| Crystal | Theory | Remark | Separation work [J/m2] |
|---|---|---|---|
| Cd(0001)/Ca-terminated orthorhombic perovskite-structured CaZrO₃(010) interface | ML-r2SCAN+rVV10 | this method failed a lab check | 0.68 |
| Co(0001)/MnP-structured PtSi(011) interface | ML-r2SCAN+rVV10 | this method failed a lab check | 3.19 |
| Pb(111)/SiO₂(111) (α-cristobalite type) interface | ML-r2SCAN+rVV10 | this method failed a lab check | 0.39 |
| CoAl(110) on Sn-ended Ti2SnC(0001) (211 MAX structure) | ML-r2SCAN+rVV10 | this method failed a lab check | 2.68 |
| CuZn(110) on BaO(110) (rock salt structure) | ML-r2SCAN+rVV10 | this method failed a lab check | 1.12 |
| Pd(111) on YTaO4(−111) (M′-fergusonite structure) | ML-r2SCAN+rVV10 | this method failed a lab check | 1.08 |
| Rh(001)/Ti-terminated 211 MAX-structured Ti₂AlC(0001) interface | ML-r2SCAN+rVV10 | this method failed a lab check | 6.44 |
| Os(0001)/zabuyelite-structured Li₂CO₃(001) interface | ML-r2SCAN+rVV10 | this method failed a lab check | 0.46 |
| CoAl(110)/O-terminated delafossite-structured PdCoO₂(0001) interface | ML-r2SCAN+rVV10 | this method failed a lab check | 3.48 |
| W(110)/rock salt-structured KCl(110) interface | ML-r2SCAN+rVV10 | this method failed a lab check | 0.54 |
| Pt₃Sn(111)/B-terminated CuAl2-structured Ta₂B(001) interface | ML-r2SCAN+rVV10 | this method failed a lab check | 3.90 |
| TiN(001)/X2 oxyorthosilicate-structured Y₂SiO₅(1̄11) interface | ML-r2SCAN+rVV10 | this method failed a lab check | 1.16 |
| Pt(111)/γ-LiAlO2-structured LiAlO₂(100) interface | ML-r2SCAN+rVV10 | this method failed a lab check | 0.68 |
| Pd(111) on HfSi2(111) (C49 structure) | ML-r2SCAN+rVV10 | this method failed a lab check | 4.20 |
| Pb(111)/wolframite-structured MgWO₄(1̄11) interface | ML-r2SCAN+rVV10 | this method failed a lab check | 0.34 |
| Ga(010)/orthorhombic perovskite-structured YAlO₃(010) interface | ML-r2SCAN+rVV10 | this method failed a lab check | 1.77 |